{"formula": "Co4MgPd2", "sg": "P42/mnm", "xc": "ML-r²SCAN", "elastic tensor component C44 [GPa]": 75.7}
{"formula": "RuTa5Y6", "sg": "Immm", "xc": "ML-r²SCAN", "elastic tensor component C44 [GPa]": 37.9}